In2AsP(001) contacted by NbIr3 by ML-r2SCAN → interface energy E_int 1.08 J/m2
orthorhombic TiRu3P2 [Pmc21] by ML-r2SCAN → ΔEf -0.81 eV/atom